Wherever a method is named below, the value is a machine-learned estimate of what it would give, not a calculation or measurement. Some random noise has been added.

The binding energy (positive means attraction) for neutral pair from neutral constituents that ML-estimated HSE06 assigns to a defect pair of the Au interstitial and the Sc interstitial (Au_i–Sc_i) in 2H-tungsten diselenide (P63/mmc) is 0.6 eV.
When a vacancy of In next to interstitial Sc in zinc-blende InP (F-43m) is treated with ML-estimated HSE06, the pairing energy (neutral pair from neutral constituents, positive if bound) is 4.6 eV.
The ML-estimated HSE06 E_bind (neutral defects, isolated defects minus complex) for Ag on B's site next to interstitial O in BN (F-43m) is 1.60 eV.
Within ML-estimated HSE06, the binding energy of the complex for neutral pair from neutral constituents (energy cost of separating the pair) for the (Re_Ga + Ti_Ga) complex in beta-gallia comes to about 0.7 eV.
If ML-estimated HSE06 is used for a defect pair of Ba on the Ca site and Mo on the Ca site in cubic CaF₂, the resulting binding energy for neutral pair from neutral constituents (positive means attraction) is 1.32 eV.
For the pair binding energy (energy released on pairing) for neutral pair from neutral constituents for a nearest-neighbor Si$_\text{Zn}$–Ru$_\text{i}$ pair in zinc(II) selenide, the ML-estimated HSE06 value is 1.38 eV.
Q: What is the ML-estimated HSE06 E_bind for neutral pair from neutral constituents (> 0 is attractive) for rhenium substituting for hafnium complexed with tungsten in an interstitial position in ordered Hf0.5Zr0.5O2 (No. 7, ordered alloy phase)? A: about 6.3 eV.
What does ML-estimated HSE06 give for the complex binding energy (positive if bound) for neutral pair from neutral constituents of a vacancy of O next to As on Zr's site in HfZrO4 (Pc, an ordered alloy)? about 2.12 eV.
Within ML-estimated HSE06, the binding energy (positive if they attract) (between neutral defects) for the Mn_i–Zn_i complex in MgO (magnesium oxide) comes to about 3.6 eV.
Evaluating the binding energy of the complex (neutral defects, isolated defects minus complex) for an interstitial gold atom neighboring scandium at the cerium position in ceria (CeO2) (Fm-3m, no. 225) with ML-estimated HSE06 gives 1.3 eV.
For the silver–platinum complex (AgGa–PtIn) in CuAu-type InGaAs2 (an ordered alloy), the binding energy (positive means attraction) for neutral pair from neutral constituents expected from ML-estimated HSE06 is 0.1 eV.
In the ML-estimated HSE06 description of an extra Ni atom on the monolayer immediately neighbouring Na on the W sublattice in 1L-WSe2, the pair binding energy (energy of the isolated neutral defects minus that of the neutral pair) is 2.6 eV.
Method: ML-estimated HSE06; property: E_bind for neutral pair from neutral constituents (> 0 is attractive); structure: a F–Ta defect pair (F(i)–Ta(i)) in rutile GeO2 (#136); value: 4.4 eV.
Going by ML-estimated HSE06, the binding energy (cost of moving the two defects far apart, all species neutral) for a complex of one C atom in place of a host Se atom and the Zn-on-Mo substitution at nearest-neighbour separation in 1L-MoSe2 should be 1.2 eV.
The short answer is that the ML-estimated HSE06 complex binding energy (neutral pair from neutral constituents, positive = bound) for a vacancy of S next to interstitial Ru in 2H-MoS2 (P63/mmc) is 1.6 eV.
Result for a vacancy–Br defect pair (V$_{\mathrm{O}}$–Br$_{\mathrm{O}}$) in monoclinic ordered Hf$_{0.5}$Zr$_{0.5}$O$_2$ (Pc, monoclinic, modeled as an ordered alloy), ML-estimated HSE06 level, binding energy of the complex (neutral defects, positive if bound): 0.1 eV.
The value we adopt for the ML-estimated HSE06 binding energy (positive if they attract) (between neutral defects) of the Cr–Zn complex (Cr_i–Zn_i) in HfZrO4 (hafnium zirconate) (Pc, an ordered alloy) is about 0.84 eV.
This section concerns S in an interstitial position complexed with Al replacing Si in alpha-quartz silicon dioxide, whose binding energy Eb (neutral defects, > 0 is attractive) in ML-estimated HSE06 is about 2.2 eV.
